Machine-learning estimates, not calculations

| formula | theory | remark | result |
|---|---|---|---|
| Nb(110) (Im-3m) grown on CdF2(110) (Fm-3m) | ML-predicted r²SCAN+rVV10 | this method failed a lab check: work of separation | work per unit area to separate the interface into two free surfaces 2.45 J/m² |
| HoMg(100) (Pm-3m) grown on Mo2B(001) (I4/mcm) | ML-predicted r²SCAN+rVV10 | - | work per unit area to separate the interface into two free surfaces 3.74 J/m² |
| interface between Na(110) and LaScO3(100) | ML-predicted r²SCAN+rVV10 | this method failed a lab check: a work of adhesion's change between two substrates | reversible work per unit area to separate the interface into two free surfaces 0.68 J/m² |
| interface between Os(0001) and BeAl2O4(100) | ML-predicted r²SCAN+rVV10 | this method failed a lab check: a work of adhesion's change between two substrates | reversible work per unit area to separate the interface into two free surfaces 1.57 J/m² |
| PtGe2(010) (Pnnm) grown on Ru2Si(100) (Pnma) | ML-predicted r²SCAN+rVV10 | - | work per unit area to separate the interface into two free surfaces 3.62 J/m² |
| Pm-3m LaPd3(110) on Pnma SrZrO3(001) | ML-predicted r²SCAN+rVV10 | this method failed a lab check: work of separation | work per unit area to separate the interface into two free surfaces 1.87 J/m² |
| R-3m RbLuO2(10-14) on P-3m1 La2O3(0001) | ML-predicted r²SCAN+rVV10 | - | work per unit area to separate the interface into two free surfaces 0.97 J/m² |
| ZrPtGe(001) (Pnma) grown on Hf2Si(101) (I4/mcm) | ML-predicted r²SCAN+rVV10 | - | work per unit area to separate the interface into two free surfaces 3.96 J/m² |
| CuAl(11-2) (C2/m) grown on Cd(10-11) (P63/mmc) | ML-predicted r²SCAN+rVV10 | - | work per unit area to separate the interface into two free surfaces 1.81 J/m² |
| P6/mmm SrAg5(0001) on Pm-3m LaPd3(100) | ML-predicted r²SCAN+rVV10 | - | work per unit area to separate the interface into two free surfaces 2.78 J/m² |
| TiC(100) (Fm-3m) grown on RbGeI3(100) (Pm-3m) | ML-predicted r²SCAN+rVV10 | this method failed a lab check: work of separation | work per unit area to separate the interface into two free surfaces 0.45 J/m² |
| NbN(10-10) (P-6m2) grown on TmMg(110) (Pm-3m) | ML-predicted r²SCAN+rVV10 | - | work per unit area to separate the interface into two free surfaces 3.31 J/m² |
| HfTe2(0001) (P-3m1) grown on GaP(111)B (F-43m) | ML-predicted r²SCAN+rVV10 | this method failed a lab check: work of separation | work per unit area to separate the interface into two free surfaces 0.45 J/m² |
| TbMg(100) (Pm-3m) grown on Si(110) (Fd-3m) | ML-predicted r²SCAN+rVV10 | this method failed a lab check: work of separation | work per unit area to separate the interface into two free surfaces 3.05 J/m² |
| PtTe2(0001) (P-3m1) grown on Co2MnGa(111) (Fm-3m) | ML-predicted r²SCAN+rVV10 | - | work per unit area to separate the interface into two free surfaces 2.35 J/m² |
| ZnSiN2(100) (Pna21) grown on AgAlO2(11-20) (P63/mmc) | ML-predicted r²SCAN+rVV10 | - | work per unit area to separate the interface into two free surfaces 2.22 J/m² |
| Bi(01-12) (R-3m) grown on W2B(101) (I4/mcm) | ML-predicted r²SCAN+rVV10 | - | work per unit area to separate the interface into two free surfaces 2.42 J/m² |
| interface between Fe(110) and OsO2(110) | ML-predicted r²SCAN+rVV10 | this method has passed no lab check, and failed one on pairs that react | reversible work per unit area to separate the interface into two free surfaces 3.42 J/m² |
| P-31c Ti3O(0001) on P63/mmc Ti3Al(0001) | ML-predicted r²SCAN+rVV10 | - | work per unit area to separate the interface into two free surfaces 4.7 J/m² |
| MoS2(0001) (R3m) grown on CdSe(0001)B (P63mc) | ML-predicted r²SCAN+rVV10 | - | work per unit area to separate the interface into two free surfaces 0.31 J/m² |
| ScNbO4(110) (P2/c) grown on Ba3SiO5(112) (I4/mcm) | ML-predicted r²SCAN+rVV10 | - | work per unit area to separate the interface into two free surfaces 1.18 J/m² |
| AlTaO4(010) (Pbcn) grown on AlP(110) (F-43m) | ML-predicted r²SCAN+rVV10 | - | work per unit area to separate the interface into two free surfaces 0.66 J/m² |
| V2GaC(10-10) (P63/mmc) grown on Sn(100) (I41/amd) | ML-predicted r²SCAN+rVV10 | - | work per unit area to separate the interface into two free surfaces 1.47 J/m² |
| Ho(0001) (P63/mmc) grown on FeAl6(001) (Cmcm) | ML-predicted r²SCAN+rVV10 | - | work per unit area to separate the interface into two free surfaces 3.12 J/m² |